ML-r²SCAN+rVV10 predicts that P213 RuSi(110) on P63/mcm Zr5Ge3(10-10) (remark: this method failed a lab check) has a work of separation of 4.3 J/m².

ML-RPBE gives the (10-12) Fe2NiSn2 surface (space group #194) an adsorption energy of C by RPBE of 2.3 eV.

ML-r2SCAN gives Re2Os4Pd9 (space group #99) a plasma frequency of 4.4 eV.

ML-HSE06+SOC gives the AlSb0.375As0.625/Al0.6875In0.3125As heterojunction, coherently strained to (110)-oriented InP (remark: this method failed a lab check) an electron barrier from the first layer into the second of -0.2 eV.